| Compound | Symmetry | Theory | Imaginary part of the interband dielectric function at 3 eV |
|---|---|---|---|
| Ti₂MnRu | #123 | ML-DFT-r2SCAN | 23.1 |
| Ti₃Fe₃B₆PbC₂ | #8 | ML-DFT-r2SCAN | 16.5 |
| Ir₃Y₂S₂ | #12 | ML-DFT-r2SCAN | 13.2 |
| Mg₃Ag₄Al | #139 | ML-DFT-r2SCAN | 9.0 |